compound  symmetry  system  theory  remark  result
orthorhombic KSc₃S₅  Pbam  -  ML-r²SCAN  without LO-TO splitting  top zone-centre optical mode 392 cm-1
trigonal La₆MgSc₃ZnFe₆Si₄  P3m1  -  ML-r²SCAN  -  bulk modulus 61 GPa
hexagonal SrGa₂P₂  P6₃/mmc  -  ML-r²SCAN  -  ε(0) 15.9
orthorhombic LiBC₄O₈  Pnma  -  ML-r²SCAN  -  bulk modulus 18.3 GPa
orthorhombic Li₂Fe₃SiAs₁₄  Ibam  -  ML-r2SCAN+rVV10  -  formation enthalpy -0.17 eV per atom
orthorhombic Tl₂SnCl₄·H₂O  Pnma  -  ML-r²SCAN  -  average electron effective mass 0.71 mₑ
monoclinic Ag₂NbO₂(PO₄)  C2/m  -  ML-HSE06  -  ε_inf 3.90
tetragonal Ta₄Rh₅As₅  I4̄  -  ML-G0W0 with spin-orbit coupling  -  predicted band gap 1.30 eV
Ti₃Ga–AlGaN₂(101̄0) interface  -  -  ML-r2SCAN with HSE06 band edges  this method failed a lab check  Schottky barrier Φ_n 1.41 eV
crystalline Ti₃Pt/amorphous alumina gate stack  -  -  ML-r²SCAN  a learned potential made the glass  unrelaxed work of separation 3.86 J m⁻²
Be2PN3  Immm  -  ML-r2SCAN+rVV10, quasi-harmonic to first order  -  r²SCAN orientation-averaged coefficient of linear thermal expansion at 300 K 4.9 ppm/K
bismuth oxyiodide monolayer/palladium(100) interface  -  -  ML-r2SCAN+rVV10  -  unrelaxed work of separation W_sep 1.08 J m⁻²
tetragonal RhRu₈ (1 1 0)  I4/mmm  -  ML-r²SCAN  -  vacuum work function 4.75 eV
trigonal CaAl₂Ge₂ (112̄0)  P3̄m1  -  ML-RPBE  -  DFT (RPBE) adsorption energy for H* -0.09 eV
hexagonal SrCN₂ (112̄3)  P6₃/mmc  -  ML-r²SCAN  -  surface formation energy 0.56 J m⁻²
tetragonal Ca₄SiP₄  P4₂/nmc  -  ML-r²SCAN  without LO-TO splitting  top zone-centre optical mode 447 cm-1
amorphous As₃₇Ge₃₈Te₂₅  -  -  ML-r2SCAN+rVV10  a learned potential made the glass  volumetric mass density 5.24 g/cm³
monoclinic La₄Zr₂ScBN₅  Pm  point defect v_N⁰, N-rich  ML-r²SCAN  -  defect formation energy 3.89 eV
orthorhombic Nb₃V₂B₆  Cmmm  -  an ML model of the bands' velocities (r2SCAN, with PBEsol's spin-orbit correction)  -  r2SCAN plasma frequency 4.26 eV
LaIr2Zn2B  P4/mmm  (001) surface  ML-r²SCAN  -  vacuum work function 2.49 eV
C10H12O4Se  P21  -  ML-r2SCAN+rVV10  -  average electron effective mass 5.1 mₑ
tetragonal LiMgNbO₄ (1 0 0)  I4̄m2  -  ML-r²SCAN  -  ionization energy 6.56 eV
monoclinic YScTi₂C₃  C2/m  -  ML-GGA-PBEsol  -  formation enthalpy -0.63 eV per atom
orthorhombic TaAl (1 1 0)  Cmmm  -  ML-r2SCAN+rVV10  -  surface formation energy 2.37 J m⁻²
niobium diboride–aluminum nitride (101̄0) interface  -  -  ML-r²SCAN  -  γ_int 2.41 J m⁻²
P-3m1 La2O3(0001) on F-43m CdSe(110)  -  -  ML-r2SCAN+rVV10 with HSE06 band edges  -  valence band offset of La₂O₃ with respect to CdSe -1.14 eV
rhombohedral Ca₆Co₃Sb₃Pt  R3m  -  ML-r²SCAN  -  predicted band gap 0.00 eV
amorphous Se79P21 oxynitride with 62% N  -  -  ML-r2SCAN with HSE06's shift  a learned potential made the glass; this method failed a lab check  predicted Tauc optical gap 2.94 eV
amorphous 92ZrO₂·8GeO₂  -  -  ML-r²SCAN  a learned potential made the glass  total dielectric constant (electronic + ionic) 22.6
monoclinic Rb₃SiF₇  Pc  -  ML-r²SCAN  -  hole effective mass m_p* 20.3 mₑ
trigonal Ba₁₂SbPt₁₁Au₂  P3̄1m  Pt/Au site exchange, charge: 0  ML-r2SCAN+rVV10  -  energy cost of swapping two nearby atoms 0.12 eV
LiSbF6  R-3  -  ML-r²SCAN  -  ε(0) 4.90